Surrogate-model predictions

Task: estimate the ML-r2SCAN+rVV10 result for the Ni(001)/Nb₂O₅(100) (B-type pentoxide structure) interface (remark: this method failed a lab check: a work of adhesion's change between two substrates).
Answer: W_sep 1.55 J/m^2

Task: estimate the ML-r2SCAN+rVV10 result for a Fm3̄m Ag(100)/Pm3̄m Ni₃Si(100) junction.
Answer: W_sep 2.99 J/m^2

Task: estimate the ML-r2SCAN+rVV10 result for a P4/mmm FePt(101)/P6̄2m Pt₂Ge(101̄0) junction.
Answer: W_sep 3.31 J/m^2

Task: estimate the ML-r2SCAN+rVV10 result for a P3̄m1 La₂O₃(011̄1)/P2₁/m In₆S₇(101) junction.
Answer: W_sep 0.82 J/m^2

Task: estimate the ML-r2SCAN+rVV10 result for P63/mcm Ti5Si3(0001) on P63/mmc Dy(10-11).
Answer: W_sep 2.85 J/m^2

Q: What does ML-r2SCAN+rVV10 give for a Pnma PdSi(101)/Cmcm NbB(001) junction?
A: The W_sep is 3.91 J/m^2.

Task: estimate the ML-r2SCAN+rVV10 result for a P6₃/mmc Ta₂GaC(0001)/Immm K₂PtS₂(011) junction (remark: this method failed a lab check: work of separation).
Answer: W_sep 1.28 J/m^2

Q: What does ML-r2SCAN+rVV10 give for I4/mcm Zr2Si(101) on Fm-3m TbTe(100)?
A: The W_sep is 1.63 J/m^2.

Task: estimate the ML-r2SCAN+rVV10 result for a Pmn2₁ AgCd₂GaS₄(100)/P6₃mc CdS(112̄0) junction.
Answer: W_sep 1.11 J/m^2

Task: estimate the ML-r2SCAN+rVV10 result for a Pm3̄n W(110)/F4̄3m ZnSe(110) junction (remark: this method failed a lab check: work of separation).
Answer: W_sep 2.17 J/m^2

Q: What does ML-r2SCAN+rVV10 give for a Fm3̄m Yb(111)/P6̄m2 MoP(101̄1) junction?
A: The W_sep is 2.66 J/m^2.

Task: estimate the ML-r2SCAN+rVV10 result for a P6/mmm NdGa₂(101̄2)/P6₃/mmc Zr₂InN(0001) junction.
Answer: W_sep 2.97 J/m^2

Task: estimate the ML-r2SCAN+rVV10 result for a P6̄2m Yb₃Si₅(101̄1)/Fm3̄m LiCl(100) junction (remark: this method failed a lab check: work of separation).
Answer: W_sep 0.53 J/m^2

Q: What does ML-r2SCAN+rVV10 give for a Pnma SrCaGe(001)/I4̄2d AgGaS₂(110) junction?
A: The W_sep is 1.2 J/m^2.

Task: estimate the ML-r2SCAN+rVV10 result for a Pm3̄n Cr₃Si(110)/P6₃/mmc Nb₂GaC(101̄0) junction.
Answer: W_sep 4.22 J/m^2

Q: What does ML-r2SCAN+rVV10 give for R-3m TlSbTe2(0001) on I-42d AgGaTe2(101)?
A: The W_sep is 0.36 J/m^2.

Task: estimate the ML-r2SCAN+rVV10 result for a P4₂/n Zr₃Ge(100)/P4₁2₁2 SiO₂(001) junction (remark: this method failed a lab check: work of separation).
Answer: W_sep 2.66 J/m^2

Task: estimate the ML-r2SCAN+rVV10 result for a Pnma Cr₃C(001)/Pnma NiGe(001) junction.
Answer: W_sep 4.6 J/m^2

Task: estimate the ML-r2SCAN+rVV10 result for a R3̄m Sr₃V₂O₈(0001)/Fd3̄m MgAl₂O₄(111) junction.
Answer: W_sep 2.63 J/m^2

Task: estimate the ML-r2SCAN+rVV10 result for a F4̄3m TiPtSn(110)/Fmmm Cs₂P₃(111) junction.
Answer: W_sep 1.04 J/m^2

Q: What does ML-r2SCAN+rVV10 give for an I4/mmm ZrAl₃(001)/P6₃/mmc Ti₂GaN(0001) junction?
A: The W_sep is 4.12 J/m^2.

Task: estimate the ML-r2SCAN+rVV10 result for Im-3m Mo(100) on Cmcm SnSe(111) (remark: this method failed a lab check: work of separation).
Answer: W_sep 3.12 J/m^2

Q: What does ML-r2SCAN+rVV10 give for an I4/mmm Ca₄P₂O(001)/I4̄2d SiO₂(110) junction?
A: The W_sep is 1.91 J/m^2.

Q: What does ML-r2SCAN+rVV10 give for a P4₂/mnm RuO₂(110)/Pm3̄m HfRu(100) junction?
A: The W_sep is 6.66 J/m^2.